formula & symmetry & system & method & remark & ionization potential [eV] \\
\hline
Bi2Cu5Sm4O14 & P-1 & (111) surface, from the bulk band edges & ML-HSE06 & 4f levels left out & 5.70 \\
Cd₄Zn₃Te₆S & P1̄ & (11̄0) slab, from the bulk band edges & ML-HSE06 & - & 5.74 \\
C9H20N4 & Cmc21 & (110) surface, from the bulk band edges & ML-r2SCAN & - & 4.97 \\
Co2Ti3V(PO4)6 & P1 & (-111) surface, from the bulk band edges & ML-r2SCAN+U & - & 5.57 \\
Mn₂Ti₃SbP₆O₂₄ & R3 & (112̄6) slab, from the bulk band edges & ML-HSE06 & - & 6.48 \\
AlTaN₂ & I4̄2d & (102) slab, from the bulk band edges & ML-r2SCAN & - & 3.97 \\
VInSbO₆ & Ibam & (141) slab, from the bulk band edges & ML-HSE06 & - & 7.41 \\
InCd₃CaSbSe₄ & Pmn2₁ & (120) slab, from the bulk band edges & ML-HSE06 & - & 5.18 \\